These calculated values have been blurred a little, so none is exact.

Result for Al on La's site next to a vacancy of O in hexagonal La2O3 (P-3m1), approximate DFT-HSE06 level, charge-state transition level (-1/-2) under the CBM: 0.55 eV.
The entry for cubic MgAl2O4(110) on top of cubic SrTiO3(110) records the approximate r2SCAN+rVV10 with HSE06 band edges band offset VBM(film) − VBM(substrate) as about -0.86 eV.
In this work, the ΔE_seg (bulk reference) for the In-for-Si substitution at plane 3, site 2 (4-fold coordinated by Si) in a-Ti0.50Si0.50-on-Si contact sample 9 at the approximate r2SCAN (VASP, relaxed, spin orbit: False) level is -1.5 eV.
The entry for a SnSe/ZnPS3 van der Waals heterostructure (remark: this method failed a lab check: barrier for holes) records the approximate r2SCAN+rVV10 with HSE06 band edges band offset VBM(bottom layer) − VBM(top layer) as -2.04 eV.
The approximate DFT-r2SCAN functional places the segregation energy at the most favorable site for platinum containing dissolved chlorine at 450 kelvin at -1.31 eV.
With the approximate HSE06 + spin-orbit coupling functional, the ΔE_seg (bulk reference) for the As-for-Si substitution at plane 4, site 4 (4-fold coordinated by Si) in a-Ti0.50Si0.50-on-Si contact sample 15 works out to about -0.36 eV.
